Estimates from a network trained on simulations.

When Ba2La3CuSe4 [P-3m1] is calculated with ML-r2SCAN+rVV10, the bulk modulus is 54 GPa. We ran ML-r2SCAN on DyNiC2 [Amm2] and found that its bulk modulus is 173 GPa. When BaGa6IrAu [Cmcm] is calculated with ML-r2SCAN, the bulk modulus is 78 GPa. We ran ML-r2SCAN on SrCaGa11Cu6Ge2 [P63/mmc] and found that its bulk modulus is 83 GPa. We ran ML-r2SCAN+rVV10 on LiRuTiZrS6 [R3] and found that its bulk modulus is 62 GPa. We ran ML-r2SCAN on Ca4Y3In2Ga3Pt6 [R3m] and found that its bulk modulus is 82 GPa. We ran ML-r2SCAN on MgIn2Ga6 [P6/mmm] and found that its bulk modulus is 51.3 GPa. When BaIr2BP [I4mm] is calculated with ML-r2SCAN, the bulk modulus is 110 GPa. We ran ML-r2SCAN on Zr8Rh [I4/m] and found that its bulk modulus is 97 GPa. When Pt4TlGe3 [Pm] is calculated with ML-r2SCAN, the bulk modulus is 133 GPa. When Ba2CrNpS6 [P1] is calculated with ML-r2SCAN+rVV10, the bulk modulus is 58 GPa. When Ba8MgTi3Pd8 [P3m1] is calculated with ML-r2SCAN, the bulk modulus is 24.3 GPa. When Sr2Ni2Ge2C [C2/m] is calculated with ML-r2SCAN, the bulk modulus is 63 GPa. We ran ML-r2SCAN on Y5Mn6Al10Pb3 [I-43m] and found that its bulk modulus is 71 GPa. We ran ML-r2SCAN on PdMgNi4 [F-43m] and found that its bulk modulus is 166 GPa. When Ca3GdNb5Te8 [R3m] is calculated with ML-r2SCAN, the bulk modulus is 67 GPa. When CuSmTeO6 [P42nm] is calculated with ML-r2SCAN+U, the bulk modulus is 162 GPa. We ran ML-r2SCAN on Sc6Zn2Ga2Ge [Cmce] and found that its bulk modulus is 80 GPa. When Ca4Ga3Si [Pmm2] is calculated with ML-r2SCAN, the bulk modulus is 43.2 GPa. When NdScSi2Ge2Rh6 [I4/mmm] is calculated with ML-r2SCAN, the bulk modulus is 180 GPa. We ran ML-r2SCAN on Al6Ga2Cu4Pt3Au9 [C2/m] and found that its bulk modulus is 149 GPa. When CaRu2GaP [I4mm] is calculated with ML-r2SCAN, the bulk modulus is 105 GPa. We ran ML-r2SCAN+rVV10 on La4AsAlSb2 [P2/m] and found that its bulk modulus is 57 GPa. We ran ML-r2SCAN on TlF3 [Cmcm] and found that its bulk modulus is 67 GPa. We ran ML-r2SCAN+U on In2ScF9 [P-3m1] and found that its bulk modulus is 79 GPa. We ran ML-r2SCAN+U+rVV10 on TlCu(SeO4)(OH) [P21/m] and found that its bulk modulus is 38.4 GPa. We ran ML-r2SCAN+rVV10 on PbSnP4N8 [R3m] and found that its bulk modulus is 105 GPa. When Ti5V24Pt2AuC25 [P2/m] is calculated with ML-r2SCAN, the bulk modulus is 269 GPa. We ran ML-r2SCAN on Zr5Bi [R32] and found that its bulk modulus is 96 GPa. We ran ML-r2SCAN on Mg2IrSb [P63/mmc] and found that its bulk modulus is 103 GPa. When La6As5F [C2/m] is calculated with ML-r2SCAN, the bulk modulus is 70 GPa. We ran ML-r2SCAN on ZrCoGaAl4 [P4/mmm] and found that its bulk modulus is 122 GPa.